Machine-learning estimates, not calculations

When migration of interstitial Mo in GeO2 (P3121) (α-quartz, charge 0) is calculated with ML-estimated HSE06, the hopping barrier for long-range diffusion is 1.5 eV.